ML estimates for possibly hypothetical materials (not calculations).

With ML-r²SCAN, we obtain for ordered Sr0.5Ca1.5Sn in No. 26 a below-bandgap Fresnel reflectance of 0.327. Calculations on GeSb2O6 in No. 9 with ML-r²SCAN yield a below-bandgap Fresnel reflectance of 0.127.